| Compound | Symmetry | System | Method | Remark | Result |
|---|---|---|---|---|---|
| CaSc/Al2O3 gate stack, interfacial oxygen 2 nm⁻² | - | - | ML-r2SCAN | a learned potential made the glass; this method failed a lab check | effective work function (EWF) 3.23 eV |
| Hf4PbN3 | R-3m, no. 166 | (01-18) slab | ML-r2SCAN | - | E_surf 1.25 J/m2 |
| calcium magnesium dioxide | Pmmn, no. 59 | - | ML-r2SCAN+U | - | estimated band gap 4.86 eV |
| K2TlY2ScS6 | C2/m, no. 12 | - | ML-r2SCAN | - | effective mass of a hole (m*h) 0.74 m₀ |